Estimates, from a fitted model

For each compound: ML-estimated elastic stiffness c_44 [gigapascals]; ML-estimated melting point T_m [K]; ML-estimated formation enthalpy [eV/atom]; ML-estimated mean atomic volume [Å³]
MoNbMn: 77 2000 -0.10 15.04
Fe$_{0.665}$Al$_{0.285}$O: 62 1800 -2.10 10.00
Re7Nb2.96Ta0.04: 94 2600 -0.10 15.79
Lu5Sn4: 37.1 1800 -0.73 25.9
KZn0.96Ni0.04F3: 38.7 1200 -2.85 13.27
Tm$_2$MnTe$_2$O$_9$: 63 1600 -2.41 12.64
SrTlF$_3$ (Pm-3m, #221): 14.9 1000 -3.13 19.50
YTlTe6: 13.1 980 -0.59 32.1
VFeNi$_7$Sn$_4$: 64 1300 -0.22 14.35
ordered Rb$_{0.5}$Cs$_{0.5}$Cl: 5.6 890 -2.27 35.8
NbTaV: 44.2 2300 -0.06 16.82
Mn2.43Fe0.47Ca0.12Al1.98Ge2.88Ir0.12O12 (Ia-3d): 88 1700 -2.39 10.41
Cs$_2$NaSnCl$_5$: 7.7 780 -1.87 32.2
Ga$_{0.96}$In$_{0.04}$P: 69 1600 -0.51 20.5
Bi$_3$AsS$_3$: 24.9 890 -0.28 26.3
Cd2SiS4: 21.4 1300 -0.82 22.5
Fe$_{5.6}$Co$_{1.4}$C$_3$: 63 1400 0.03 9.34
Sr$_6$Hf$_4$Ta$_3$BiO$_{23}$: 75 2200 -3.33 13.95
Ta2.14Al1.86 (Pm-3n): 91 2200 -0.33 16.32
Ge0.75Si0.25O2: 42.5 1400 -2.26 12.71